Estimated by a model fitted to DFT

rutile-type IrO$_2$(110) on orthorhombic Y$_4$C$_5$(110) by ML-predicted r2SCAN+rVV10 -> ideal work of separation (W$_{sep}$) 3.62 J/m2
Pm-3m ZrRu(110) on Pnma SrNbO3(100) by ML-predicted r2SCAN+rVV10 -> ideal work of separation (W$_{sep}$) 2.67 J/m2
cubic CoAl(110) on monoclinic MgWO$_4$(010) by ML-predicted r2SCAN+rVV10 (remark: this method failed a lab check: work of separation) -> ideal work of separation (W$_{sep}$) 0.81 J/m2
orthorhombic NiSi(011) on cubic ZrRu(111) by ML-predicted r2SCAN+rVV10 -> ideal work of separation (W$_{sep}$) 4.67 J/m2
P63/mmc La(0001) on Cmcm ScGe2(001) by ML-predicted r2SCAN+rVV10 -> ideal work of separation (W$_{sep}$) 2.55 J/m2
I4/mcm Ta2B(101) on Pm-3m TmIn3(110) by ML-predicted r2SCAN+rVV10 -> ideal work of separation (W$_{sep}$) 3.08 J/m2
cubic PtSn$_2$(110) on tetragonal Sr$_3$Ti$_2$O$_7$(001) by ML-predicted r2SCAN+rVV10 (remark: this method failed a lab check: work of separation) -> ideal work of separation (W$_{sep}$) 0.67 J/m2
Fm-3m Al(111) on Fm-3m Ca(100) by ML-predicted r2SCAN+rVV10 -> ideal work of separation (W$_{sep}$) 1.48 J/m2
trigonal TiSe$_2$(0001) on orthorhombic InPO$_4$(112) by ML-predicted r2SCAN+rVV10 (remark: this method failed a lab check: work of separation) -> ideal work of separation (W$_{sep}$) 0.24 J/m2
orthorhombic PtGe(101) on rhombohedral Bi$_4$Se$_3$(0001) by ML-predicted r2SCAN+rVV10 -> ideal work of separation (W$_{sep}$) 1 J/m2
tetragonal ZrS(001) on cubic CsAu(110) by ML-predicted r2SCAN+rVV10 (remark: this method failed a lab check: work of separation) -> ideal work of separation (W$_{sep}$) 0.5 J/m2
Pm-3n V3Si(100) on Fm-3m Rb2S(111) by ML-predicted r2SCAN+rVV10 (remark: this method failed a lab check: work of separation) -> ideal work of separation (W$_{sep}$) 0.97 J/m2
α-W(100) on cubic BAs(110) by ML-predicted r2SCAN+rVV10 (remark: this method failed a lab check: work of separation) -> ideal work of separation (W$_{sep}$) 3.92 J/m2
L12 ScRh$_3$(110) on cubic YSe(100) by ML-predicted r2SCAN+rVV10 -> ideal work of separation (W$_{sep}$) 2.68 J/m2
Fd-3m Ca2Ta2O7(110) on Fd-3m La2Zr2O7(110) by ML-predicted r2SCAN+rVV10 -> ideal work of separation (W$_{sep}$) 2.84 J/m2
I41/amd MoB(001) on I-4 ZnIn2Te4(100) by ML-predicted r2SCAN+rVV10 (remark: this method failed a lab check: work of separation) -> ideal work of separation (W$_{sep}$) 1.21 J/m2
α-Al(111) on face-centered cubic Pt(100) by ML-predicted r2SCAN+rVV10 -> ideal work of separation (W$_{sep}$) 5.33 J/m2
face-centered cubic Au(111) on tetragonal Ba$_3$SiO$_5$(110) by ML-predicted r2SCAN+rVV10 (remark: this method failed a lab check: work of separation) -> ideal work of separation (W$_{sep}$) 0.94 J/m2
hexagonal Pt$_2$Si$_3$(0001) on cubic V$_3$Sb(100) by ML-predicted r2SCAN+rVV10 -> ideal work of separation (W$_{sep}$) 3.29 J/m2
Pm-3m LaPd3(111) on Pnma SrCaSi(100) by ML-predicted r2SCAN+rVV10 (remark: this method failed a lab check: work of separation) -> ideal work of separation (W$_{sep}$) 1.41 J/m2
hexagonal La(0001) on α-W(110) by ML-predicted r2SCAN+rVV10 -> ideal work of separation (W$_{sep}$) 3.22 J/m2
niobium monoxide-structured NbO(110) with a Sc(0001) overlayer by ML-predicted r2SCAN+rVV10 (remark: this method has passed no lab check, and failed one on pairs that react) -> separation work 3.84 J/m2
cubic ThN(100) on orthorhombic PdS$_2$(001) by ML-predicted r2SCAN+rVV10 (remark: this method failed a lab check: work of separation) -> ideal work of separation (W$_{sep}$) 1.62 J/m2
cubic YB$_{12}$(110) on CsCl-type TiRe(110) by ML-predicted r2SCAN+rVV10 -> ideal work of separation (W$_{sep}$) 5.62 J/m2